Machine-learning estimates, not calculations

ML-estimated r²SCAN+rVV10 predicts that Ti(0001)/C40-type TaSi<sub>2</sub>(10−11) (remark: this method has passed no lab check, and failed one on pairs that react) has a work of separation of 4.3 J/m².
ML-estimated r²SCAN+rVV10 predicts that LaRh<sub>2</sub>(111) on top of PrHg(111) has a work of separation of 3.19 J/m².